At the ML-HSE06 level, a (110)-oriented tetragonal ordered Rb0.5Na0.5TlS surface (P422, #89) (from the bulk band edges) shows an ionisation energy of 4.10 eV.
At the ML-HSE06 level, a (10-1)-oriented monoclinic RhCuSe2 surface (P21/m, #11) (from the bulk band edges) shows an ionisation energy of 5.72 eV.